Values estimated by a neural network for materials that may not exist

compound, space group, method, remark, result
Ni1 O6 Sn1 Sr2, "P2_1/m, no. 11", ML-r²SCAN+U, -, average electron effective mass 1.32 m_0
"amorphous SiTaMgON (16.4 at.% Si, 10.8 at.% Ta, 10.1 at.% Mg, 48.3 at.% O and 14.4 at.% N)", -, ML-r2SCAN, a learned potential made the glass, estimated gap with tail states 2.91 eV